Output of a DFT surrogate (not simulated directly).

formula	symmetry	system	functional	% of heat-carrying phonon scattering from 4ph processes
Ca3ZnO4	Pmmm	at 300 K	ML-r2SCAN	26.4
Ca2ZrF8	Cmm2	at 300 K	ML-r2SCAN	19.1
BaB12H12	P31c	at 300 K	ML-r2SCAN	6.6
Ca2PtC2	I4/mmm	at 300 K	ML-r2SCAN	11.8
Zn2Al3PO8	R-3m	at 300 K	ML-r²SCAN+U	4.02
PbSnSe3	P-1	at 300 K	ML-r²SCAN+rVV10	16.0
BaCrO4	I41/a	at 300 K	ML-r2SCAN	22.3
Sc2OS2	C2/m	at 300 K	ML-r2SCAN	6.0
GdTa3O9	C2/m	at 300 K	ML-r2SCAN	7.0
AcBi2O4I	P4/mmm	at 300 K	ML-r2SCAN	14.5
Ca2ZrVO6	R3	at 300 K	ML-r²SCAN+U	6.2
FeMnAlO4	Pm	at 300 K	ML-r²SCAN+U	5.10
MgTl2Se4	P21	at 300 K	ML-r2SCAN	16.8
K3LuBi2S6	R3m	at 300 K	ML-r2SCAN	10.6
HgAl2Se4	I-4	at 300 K	ML-r2SCAN	15.0
CsBiSe2	R-3m	at 300 K	ML-r²SCAN+rVV10	12.6